Estimates, from a fitted model

ML-estimated enthalpy of formation ΔH_f [eV/atom]
antimony(V) fluoride is -2.26
Pt3O2 (R32) is -0.24
In1.98Rh0.02O3 (R-3c) is -1.88
WLi3NO3 is -1.96
NiNH3 is -0.18
NaBiP4O12 is -2.27
BiSm2 is -0.85
GdPd3B0.308C0.132 is -0.76
ScPrO4 is -3.48
Ni17La2F3 is -0.61
Co4LaB4 is -0.42
rubidium hexabromoplatinate(IV) is -1.19
Fe4O3 is -1.20
Cs2WO3.1Cl2.9 (Fm-3m) is -2.02
Ba3Tb2O5Br2 is -3.31
PCl5 (C2/c) is -0.75
FeTa3 is -0.07
CuSr4Se4O13 is -2.01
Ga2Na3P3O12 is -2.54
Zn3Ca (Pm-3m) is -0.27
Mg3W5 (I4/mcm) is 0.14
Ge5Mo2 (C2/c) is -0.13
NLa3 is -0.82
Si0.2Zr0.8O2 is -3.67
SClN is 0.24
Cs5PbI7 is -1.49
PrLi2 is -0.03
PtBi3 is -0.19
Rb4ZrTe4 is -1.21
Co6Sr is 0.03
RbBrO2F2 is -1.16
PH4FeS2O8 is -1.43